ML estimates for materials that may not exist (not simulated directly):

| crystal | symmetry | system | method | valence band maximum below the vacuum level [eV] |
|---|---|---|---|---|
| B1 F1 S1 | Pnma | (100) slab | ML-r2SCAN+rVV10 | 7.19 |